Estimated by a model fitted to DFT

formula, functional, remark, result
tetragonal TaAs(101)/orthorhombic KCuO2(110), estimated r²SCAN+rVV10, this method failed a lab check: work of separation, work of separation per unit area 1.85 J/m^2
orthorhombic FeAl6(100)/orthorhombic CaTiO3(100), estimated r²SCAN+rVV10, this method failed a lab check: work of separation, work of separation per unit area 1.53 J/m^2
orthorhombic FeB(110)/B2 TiTc(100), estimated r²SCAN+rVV10, -, work of separation per unit area 4.75 J/m^2
cubic Sc3InN(100)/orthorhombic CuTe(001), estimated r²SCAN+rVV10, -, work of separation per unit area 1.64 J/m^2
rhombohedral LiCoO2(0001)/orthorhombic LaGaO3(110), estimated r²SCAN+rVV10, -, work of separation per unit area 1.65 J/m^2
hexagonal MoC(10-10)/tetragonal MgSiAs2(100), estimated r²SCAN+rVV10, this method failed a lab check: work of separation, work of separation per unit area 2.04 J/m^2
monoclinic Ni3Sn4(001)/cubic DyH2(110), estimated r²SCAN+rVV10, -, work of separation per unit area 1.58 J/m^2
orthorhombic ScGe(010)/rhombohedral RbPrSe2(10-14), estimated r²SCAN+rVV10, this method failed a lab check: work of separation, work of separation per unit area 0.71 J/m^2
Sr(001) on LiF(110) (rock salt structure), estimated r²SCAN+rVV10, this method failed a lab check: a work of adhesion's change between two substrates, interface separation energy 0.48 J/m^2
cubic YSe(100)/tetragonal ZrAl3(001), estimated r²SCAN+rVV10, -, work of separation per unit area 1.99 J/m^2
Fm-3m ThP(100) on Pm-3m ScPt3(111), estimated r²SCAN+rVV10, -, work of separation per unit area 2.79 J/m^2
tetragonal Zr3Te(110)/B2 TiRe(100), estimated r²SCAN+rVV10, -, work of separation per unit area 5.37 J/m^2